crystal	theory	remark	ideal work of separation [J m-2]
Cmcm ZrSi2(021) on P63/mmc BN(0001)	ML-r²SCAN+rVV10	this method failed a lab check	0.29
orthorhombic Cu₃Al(001) deposited on tetragonal Cu₂CdSnS₄(001)	ML-r²SCAN+rVV10	this method failed a lab check	1.08
cubic Al(110) deposited on monoclinic HfSe₃(001)	ML-r²SCAN+rVV10	this method failed a lab check	0.80
cubic Y₂O₃(110) deposited on cubic K₂O(110)	ML-r²SCAN+rVV10	this method failed a lab check	1.45
orthorhombic Cu₂SnTe₃(010) deposited on tetragonal CdAs₂(110)	ML-r²SCAN+rVV10	this method failed a lab check	0.59
trigonal Ta₂N(0001) deposited on hexagonal ZnO(0001)A	ML-r²SCAN+rVV10	this method failed a lab check	4.11
cubic TiTc(110) deposited on monoclinic BiScO₃(010)	ML-r²SCAN+rVV10	this method failed a lab check	3.00
cubic YH₂(111) deposited on rhombohedral BaSnF₆(112̄0)	ML-r²SCAN+rVV10	this method failed a lab check	1.86
trigonal BeF₂(101̄0) deposited on trigonal SnS₂(0001)	ML-r²SCAN+rVV10	this method failed a lab check	0.23
cubic Ir(100) deposited on monoclinic Co₂Al₉(011)	ML-r²SCAN+rVV10	this method failed a lab check	5.67
rhombohedral GaGeTe(0001) deposited on rhombohedral PtTe(0001)	ML-r²SCAN+rVV10	this method failed a lab check	0.31
hexagonal MoS₂(0001) deposited on orthorhombic Co₂Si(001)	ML-r²SCAN+rVV10	this method failed a lab check	1.04